# Approximate values from a learned model for materials that may not exist

| Crystal | Space group | Method | Transverse sound speed [km/s] |
|---|---|---|---|
| CaPt2ScZn2 | P-3m1, No. 164 | ML-DFT (r2SCAN) | 1.6 |
| La6Sc5Sn | Cmmm, No. 65 | ML-DFT (r2SCAN) | 2.1 |
| Fe2IrLi5 | P-6m2, No. 187 | ML-DFT (r2SCAN) | 2.4 |
| Al6Ti5Zn | Immm, No. 71 | ML-DFT (r2SCAN) | 4.4 |
| BiHf4P2Si | P-6m2, No. 187 | ML-DFT (r2SCAN) | 2.6 |
| Au4CaCu | P-6m2, No. 187 | ML-DFT (r2SCAN) | 1.5 |
| Br4CeI2Rb2 | I4cm, No. 108 | ML-r2SCAN+rVV10 | 1.19 |
| Co4F7H7K4 | Fd-3m, No. 227 | ML-DFT (r2SCAN) | 2.8 |